Surrogate-model predictions for real and hypothetical materials (not simulated directly):

Calculations on the (103) surface of Ti7Si6W7 [Ibam] with ML-r2SCAN yield a surface energy γ of 2.63 J/m2.